Surrogate-model predictions

ML-r2SCAN+rVV10 run on CuAu(101) on RuO2(101) (rutile structure) (remark: this method has passed no lab check, and failed one on pairs that react) finished: ideal work of separation = 1.52 J m⁻²